ScAl3(BO3)4 (R32); ML-r2SCAN; electron band mass 12.8 mₑ
LiScBeP2 (P3m1); ML-r2SCAN; predicted E_gap 0.31 eV
crystalline Mo3WC4/a-Al2O3 gate stack, with 7 O/nm² at the interface; ML-r2SCAN (remark: a learned potential made the glass; this method failed a lab check); EWF 4.93 eV
Mg-ended KMgF3(001)/Nb(110) interface; ML-r²SCAN+rVV10 (remark: this method failed a lab check); ideal work of separation 0.61 J m-2